{"formula": "LaY0.5Al0.5O3/silver tantalate heterojunction on a (001) GdLuO3 substrate", "xc": "an ML model of a dielectric-dependent hybrid+SOC", "remark": "this method failed a lab check", "conduction band offset ΔEc (positive if lower in LaAl0.5Y0.5O3) [eV]": -2.84}
{"formula": "amorphous Fe89P11", "xc": "ML-r2SCAN meta-GGA", "remark": "a learned potential made the glass; the modulus is about 15% above a fully relaxed glass's", "E-modulus [GPa]": 145}
{"formula": "Sr2MgWO6", "sg": "#87", "case": "lithium atom occupying a magnesium lattice site (Li_{Mg}), in the growth that favours it most", "xc": "ML-r2SCAN with HSE06 band edges", "remark": "further charges may be stable", "defect formation energy E^f for a mid-gap Fermi level [eV]": -0.11}
{"formula": "ditungsten boride/AlGaN2(10-10) metal-semiconductor junction", "xc": "ML-r2SCAN with HSE06 band edges", "remark": "this method failed a lab check", "n-type SBH [eV]": 1.55}
{"formula": "Pr2O3", "sg": "#44", "xc": "ML-r2SCAN meta-GGA", "ε∞ (r2SCAN)": 4.12}
{"formula": "ScCu/O-terminated diamond(111) metal-semiconductor junction", "xc": "ML-r2SCAN meta-GGA", "energy per unit interface area [J m⁻²]": -6.88}
{"formula": "amorphous Bi63Zr37 oxide", "xc": "ML-r2SCAN with HSE06's shift", "remark": "a learned potential made the glass; this method failed a lab check", "estimated Tauc optical gap [eV]": 3.39}
{"formula": "SnIr3O8", "sg": "#71", "case": "oxygen vacancy migration, path: the easiest", "xc": "ML-r2SCAN on a learned potential's paths", "migration barrier [eV]": 2.72}
{"formula": "CaZrYO6", "sg": "#163", "case": "(10-12) surface", "xc": "ML-r2SCAN meta-GGA", "WF [eV]": 6.23}
{"formula": "NaInSe", "sg": "#157", "xc": "ML-r2SCAN+rVV10", "K0 [GPa]": 25.3}
{"formula": "Y2Sc3O7", "sg": "#12", "case": "(101) surface", "xc": "ML-r2SCAN meta-GGA", "WF [eV]": 3.09}
{"formula": "ML hafnium disulfide in contact with titanium(0001)", "xc": "ML-r2SCAN+rVV10", "rigid work of separation [J m⁻²]": 3.16}
{"formula": "orthorhombic strontium bismuth tantalate (100)/cubic hafnium oxide (111) heterojunction", "xc": "ML-r2SCAN+rVV10 with HSE06 band edges", "valence band offset ΔEv (positive if lower in HfO2) [eV]": -0.14}
{"formula": "Y3BO6", "sg": "#62", "case": "hydrogen at an interstitial site (H_{i})", "xc": "an ML model of the study of a defect (r2SCAN, against HSE06's band edges)", "remark": "further charges may be stable", "ΔEf of the defect at midgap under optimal growth conditions for its formation [eV]": 1.29}
{"formula": "La2Cu2Ga", "sg": "#65", "case": "(111) surface", "xc": "ML-r2SCAN meta-GGA", "WF [eV]": 3.09}
{"formula": "Sc3Si4Te6S2", "sg": "Immm", "xc": "ML-r2SCAN+rVV10", "formation energy from the elements [eV per atom]": -0.75}
{"formula": "Cu3In4Ge4", "sg": "#71", "xc": "ML-r2SCAN meta-GGA", "remark": "without LO-TO splitting", "highest phonon wavenumber at q = 0 (without LO–TO splitting) [cm-1]": 210}
{"formula": "a-Mo0.69B0.16Al0.15", "xc": "ML-r2SCAN meta-GGA", "remark": "a learned potential made the glass", "ΔEf [eV per atom]": 0.06}
{"formula": "amorphous Y62Al30Si8 oxide", "xc": "ML-r2SCAN meta-GGA", "remark": "a learned potential made the glass", "static relative permittivity εr": 14.4}
{"formula": "YZnGa2Al", "sg": "#119", "case": "Ga_Al–Al_Ga double antisite, charge: 0", "xc": "ML-r2SCAN meta-GGA", "defect formation energy E_form of a closely spaced antisite pair [eV]": 0.08}
{"formula": "ML gallium telluride in contact with platinum ditelluride", "xc": "ML-r2SCAN+rVV10 with HSE06 band edges", "remark": "this method failed a lab check", "n-type SBH [eV]": 0.79}
{"formula": "HfO2", "sg": "#14", "case": "molybdenum atom occupying a hafnium lattice site (Mo_{Hf})", "xc": "ML-r2SCAN meta-GGA", "remark": "further charges may be stable", "charge-state transition level (0/-) referenced to the VBM [eV]": 3.85}
{"formula": "amorphous Si68Mg32 oxide", "xc": "ML-r2SCAN+rVV10", "remark": "a learned potential made the glass", "ΔEf [eV per atom]": -2.97}
{"formula": "CrRhO4", "sg": "#164", "xc": "ML-r2SCAN+U", "formation energy from the elements [eV per atom]": -1.34}